Rough figures, taken from calculations and perturbed at random.

Next is migration of the Sn_Y–V_Y pair in rhombohedral YOF (R-3m, charge state -2), where approximate DFT-HSE06 puts the highest solute-jump saddle-point energy Esp at 1.48 eV.
With the approximate DFT-HSE06 functional, the E_bind for (F_O-V_O)[-1] formed from F_O[-1] + V_O[0] (positive if bound) for F on O's site next to a vacancy of O in wurtzite BeO (P63mc) works out to about 1.36 eV.
Going by approximate DFT-HSE06, the metastable E_CBM - E(-1/-2) for the Si_Hf–O_i center in HfO2 (Pca21) should be about 4.29 eV.
For migration of the N_S–V_S pair in bulk 2H-WS2 (P63/mmc, charge state -1), approximate DFT-r2SCAN gives the E_mig within the (0 0 1) plane as about 3.78 eV.
Applied to the PtSSe/MoSe2 vdW heterojunction, approximate r2SCAN+rVV10 with HSE06 band edges gives the conduction band offset of PtSSe with respect to MoSe2 as -0.3 eV.
With the approximate DFT-r2SCAN functional, the site energy when replacing nitrogen in the second atomic layer of GaN, with the main interface site taken as zero for oxygen occupying the nitrogen site at the boundary between the Al0.25Ga0.75N layer and the underlying GaN(0001) (impurity sheet density 2.85×10¹⁴ cm⁻²) works out to 0.00 eV.
With the approximate DFT-HSE06 functional, the E_bind for Fermi energy at mid-gap (positive if bound) for Si on Ge's site next to interstitial H in diamond-cubic Ge (Fd-3m) works out to 0.43 eV.
With exchange and correlation described by approximate r2SCAN with HSE06 band edges, the Schottky barrier to the valence band for the GaN (10-10)–Pd2Si interface (remark: this method failed its lab check) is 2.40 eV.
As for the Be_Ga–Ga_As center in GaAs, the E_bind for (Be_Ga-Ga_As)[-2] formed from Be_Ga[-1] + Ga_As[-1] (positive if bound) with approximate DFT-r2SCAN comes out at about -0.06 eV.
In this work, the conduction band offset of In0.1875Al0.8125As0.1875Sb0.8125 with respect to GaSb for the interface of GaSb with In0.1875Al0.8125As0.1875Sb0.8125 on InAs(001) at the approximate HSE06+SOC level is 0.4 eV.
This section concerns the interface of In0.875Ga0.125As0.5Sb0.5 with InGaSb (6.25% In) on Al0.9375Ga0.0625Sb(001), whose conduction band offset of In0.0625Ga0.9375Sb with respect to In0.875Ga0.125As0.5Sb0.5 in approximate HSE06+SOC is about 0.48 eV.
In the case of Rh in W at 500 K, the ΔE_seg (deepest site) from approximate DFT-r2SCAN is about -2.3 eV.
System: Ga on Al's site next to La on Al's site in alpha-Al2O3 (R-3c); functional: approximate DFT-HSE06; E(+2/+1) - E_VBM: about 0.37 eV.
